Surrogate-model predictions

Task: estimate the ML-estimated r²SCAN+rVV10 result for Fd-3m LiGa(100) on P4/nmm BaHI(001) (remark: this method failed a lab check: work of separation).
Answer: work of separation per unit area 0.2 J/m2

Task: estimate the ML-estimated r²SCAN+rVV10 result for the orthorhombic YSi(010)/cubic YPt3(110) interface.
Answer: work of separation per unit area 4.48 J/m2